Estimates, from a fitted model

compound | ML-estimated direct gap [eV]
SnSe3 is 1.22
Hf1.11P0.5N0.5O0.89 is 1.75
Cs2Ga6Ge3O14 is 5.13
Ba2Ga2Se3S2 is 2.80
LiRhI4 is 1.46
HgGa2Te4 is 1.16
GdIrO4 is 0.83
Rb2PtGe3O9 is 3.67
Na2ZrCu2Se4 is 1.17
Ca0.7Ni0.3F2 is 7.02
H2Sb4O11 is 3.53
La0.52Bi1.48S3 is 1.39
Cu1.8Se0.9La0.1 is 1.07
Ga0.4In0.6P (space group P63mc) is 2.02
CaZr4Ni3O12 is 3.65
SbP2H18C6Br3 is 4.44
Sn3(SI)2 is 1.42
ZrTe2P2Se5 is 1.27
KAl5S8 is 4.00